ML-r2SCAN+rVV10 predicts that tetragonal Ta$_2$Ni(110) on tetragonal CoSn$_2$(100) (remark: this method failed a lab check) has a work of separation (WoS) of 3.58 J m-2.
ML-HSE06 with spin–orbit coupling gives the interface of In$_{0.875}$Al$_{0.125}$As$_{0.125}$P$_{0.875}$ with In$_{0.6875}$Al$_{0.125}$Ga$_{0.1875}$As grown on InAs(001) (remark: this method failed a lab check) a CBO (In$_{0.6875}$Al$_{0.125}$Ga$_{0.1875}$As relative to In$_{0.875}$Al$_{0.125}$As$_{0.125}$P$_{0.875}$) of -0.38 eV.
ML-r2SCAN+rVV10 predicts that orthorhombic PtF$_4$(010) on orthorhombic Y$_3$TaO$_7$(100) (remark: this method failed a lab check) has a work of separation (WoS) of 1.68 J m-2.
ML-r2SCAN meta-GGA gives the (0001) surface of Zr3RhPdAuZn3 (P-6) a vacuum work function of 3.96 eV.
ML-r2SCAN meta-GGA gives Ru$_3$Y$_2$As (I$\bar{4}$3d) an estimated band gap of 0.00 eV.
ML-r2SCAN meta-GGA gives CuCoFeGe$_2$(10$\bar{1}$2) (P3m1) a surface energy per unit area of 1.25 J m-2.
ML-r2SCAN meta-GGA gives Zr$_3$HfB$_3$ (Pm$\bar{3}$m) an elastic shear modulus of 111 GPa.
ML-HSE06 hybrid DFT predicts that Zr$_2$Tb$_3$Cs$_3$Se$_3$O$_7$ (P6$_3$/mmc) (remark: 4f levels left out) has an estimated band gap of 2.83 eV.
ML-r2SCAN meta-GGA gives Au$_4$SrBa (F$\bar{4}$3m) an estimated band gap of 0.00 eV.
ML-HSE06 hybrid DFT gives C18H18Cl2F4N2Pd (P-1) an estimated band gap of 3.85 eV.
ML-r2SCAN meta-GGA predicts that Ga$_2$ZnSe$_3$(51$\bar{2}$) (C2/m) has a surface energy per unit area of 0.25 J m-2.
ML-r2SCAN+rVV10 predicts that TiO$_2$(100) [P4$_2$/mnm] on orthorhombic CaBr$_2$(110) (remark: this method failed a lab check) has a work of separation (WoS) of 0.52 J m-2.